Compound & Symmetry & Method & Remark & Result \\
\hline
amorphous Te$_{59}$In$_{26}$Sb$_{15}$ & - & ML-r2SCAN+rVV10 & a learned potential made the glass & gravimetric density 5.8 g cm⁻³ \\
amorphous Al65Sb35 oxide & - & ML-r2SCAN+rVV10 & a learned potential made the glass & formation energy per atom (E$_{form}$) -2.5 eV atom⁻¹ \\
AlIn$_2$N$_3$ & Cmc2$_1$ & ML-r2SCAN+rVV10 & - & shear modulus G 77 GPa \\
amorphous Ge$_{43}$Se$_{30}$Te$_{27}$ & - & ML-r2SCAN meta-GGA & a learned potential made the glass & low-frequency dielectric constant 22 \\